# Machine-learning estimates for materials that may not exist (not simulated directly)

ML-DFT-r2SCAN predicts that amorphous SiO₂/HfO₂ with a mixed-oxide dipole layer (75% Na, 25% Be) (remark: a learned potential made the glass; this method failed a lab check; the HfO2 is largely crystalline) has a ΔVth of -1.317 V.
ML-r2SCAN+rVV10 with HSE06 band edges predicts that the Cd(101̄0)–1L-PtSe₂ interface (remark: this method failed a lab check) has an Ec − EF at the interface of 0.68 eV.
ML-DFT-r2SCAN predicts that InCu₂Pu (Fm3̄m) has a B0 of 91 GPa.
ML-r2SCAN with HSE06 band edges predicts that GaN(101̄0) with a Ni₃B overlayer (remark: this method failed a lab check) has an Ec − EF at the interface of 1.02 eV.
ML-DFT-r2SCAN predicts that NbReO6 (R3) has an E_f of -2.18 eV atom⁻¹.
ML-r2SCAN with HSE06 band edges gives AlGaSb₂(001) with a TaAl₃ overlayer (remark: this method failed a lab check) an Ec − EF at the interface of 0.41 eV.
ML-DFT-r2SCAN predicts that amorphous La53S31Sr16 oxynitride with 15% N (remark: a learned potential made the glass) has a form. energy of -2.94 eV atom⁻¹.
ML-DFT-r2SCAN gives a (110)-oriented surface of PtPd₂Ni₃ (P1̄) a surface energy per unit area of 1.81 J/m^2.
ML-HSE06+SOC predicts that the Ga₀.₀₆₂₅In₀.₉₃₇₅As/In₀.₂₅Al₀.₂₅Ga₀.₅As interface grown on InAs(001) (remark: this method failed a lab check) has a CBM of In₀.₂₅Al₀.₂₅Ga₀.₅As relative to In₀.₉₃₇₅Ga₀.₀₆₂₅As of 0.41 eV.
ML-r2SCAN+rVV10 gives cubic RuAl(100)/cubic MnSe(100) (remark: this method failed a lab check) an ideal work of separation (W_sep) of 3.45 J/m^2.
ML-r2SCAN with HSE06's shift predicts that amorphous (SiO₂)₀.₇₅₇(Al₂O₃)₀.₀₈₁(TiO₂)₀.₁₆₂ (remark: a learned potential made the glass; this method failed a lab check) has a predicted Tauc gap of 4.69 eV.
ML-DFT-r2SCAN predicts that the (100) surface of PmP2O6Br (P43212) (from the bulk band edges) (remark: 4f levels left out) has an IP of 8.13 eV.